Values estimated by a neural network for possibly hypothetical materials (not calculations):

We ran ML-r2SCAN+rVV10 with HSE06 band edges on P4/mmm CoPt(001) on Pnnm PtO2(110) (remark: this method failed a lab check) and found that its electron Schottky barrier is 1.0 eV.

When the hafnium tritelluride (001)/barium triselenide (100) interface, lattice match 3 is calculated with ML-r2SCAN+rVV10 with HSE06 band edges (remark: this method failed a lab check), the electron Schottky barrier is 0.9 eV.

When the nickel carbide (01-12)/silicon disulfide (110) interface is calculated with ML-r2SCAN+rVV10 with HSE06 band edges (remark: this method failed a lab check), the electron Schottky barrier is 1.3 eV.

When the aluminum(110)/cubic lanthanum aluminate (110) interface is calculated with ML-r2SCAN+rVV10 with HSE06 band edges (remark: this method failed a lab check), the electron Schottky barrier is 0.8 eV.

When the titanium nitride (100)/potassium azide (112) interface is calculated with ML-r2SCAN+rVV10 with HSE06 band edges (remark: this method failed a lab check), the electron Schottky barrier is 1.3 eV.

When the triiron silicide (100)/titanium nickel tin (110) interface, lattice match 2 is calculated with ML-r2SCAN+rVV10 with HSE06 band edges (remark: this method failed a lab check), the electron Schottky barrier is 0.1 eV.

We ran ML-r2SCAN+rVV10 with HSE06 band edges on Pm-3m ThTe(100) on Aem2 Bi2TeO5(100) (remark: this method failed a lab check) and found that its electron Schottky barrier is 1.1 eV.

When P4/mmm MnPt(001) on Fm-3m NaF(100) is calculated with ML-r2SCAN+rVV10 with HSE06 band edges (remark: this method failed a lab check), the electron Schottky barrier is 3.0 eV.

When the palladium ditelluride (0001)/strontium oxide (100) interface, lattice match 2 is calculated with ML-r2SCAN+rVV10 with HSE06 band edges (remark: this method failed a lab check), the electron Schottky barrier is 3.7 eV.

We ran ML-r2SCAN+rVV10 with HSE06 band edges on the yttrium dodecaboride (100)/cubic cadmium sulfide (100) interface (remark: this method failed a lab check) and found that its electron Schottky barrier is 0.4 eV.

When Pm-3m SrHg(100) on R-3m Sb2Te2Se(0001) is calculated with ML-r2SCAN+rVV10 with HSE06 band edges (remark: this method failed a lab check), the electron Schottky barrier is -0.3 eV.

We ran ML-r2SCAN+rVV10 with HSE06 band edges on the V6Si5(010)/iron(III) fluoride (10-14) [R-3c] interface (remark: this method failed a lab check) and found that its electron Schottky barrier is 1.2 eV.